# Machine-learning estimates for materials that may not exist

| crystal | method | remark | εs |
|---|---|---|---|
| amorphous Te49Ge38Se13 | ML-r2SCAN | a learned potential made the glass | 23.7 |